Approximate values from a learned model for possibly hypothetical materials (not calculations).

We ran ML-r2SCAN+rVV10 on amorphous P56Ag44 oxynitride with 25% N (remark: a learned potential made the glass) and found that its Young's modulus is 62 GPa.
When a-Si0.82W0.16P0.02O2.17 is calculated with ML-r2SCAN with HSE06's shift (remark: a learned potential made the glass; this method failed a lab check), the predicted Tauc gap is 4.84 eV.
When the GaSb/In0.25Al0.75As0.125Sb0.875 interface on GaSb(001) is calculated with ML-HSE06+SOC (remark: this method failed a lab check), the electron barrier from the first layer into the second is 0.46 eV.
When orthorhombic TiSi(001) with a cubic Ta3Al2C(100) overlayer is calculated with ML-r2SCAN+rVV10 (remark: this method failed a lab check), the work of separation is 3.59 J/m².